formula  symmetry  case  theory  remark  ionization potential [eV]
TlBaBiTeO6  F-43m  (110) surface  ML-DFT-r2SCAN  -  5.62
(201) GaLiLu2O5 surface  Pbam  -  ML-DFT-r2SCAN  -  5.62
(110) Cd3KPrS5 surface  F-43m  -  ML-DFT-r2SCAN  4f levels left out  5.26
InGa3N4  I-42m  (102) surface  ML-DFT-r2SCAN  -  5.68
Na2Se2O7  P-1  (100) surface  ML-DFT-r2SCAN  -  7.97
HgIn2SiAs4  I-42m  (102) surface  ML-DFT-r2SCAN  -  5.16
(010) NaO3V surface  Cmc2_1  -  ML-r²SCAN+rVV10  -  6.99
(110) NaO6TaW surface  Imma  -  ML-r²SCAN+rVV10  -  6.92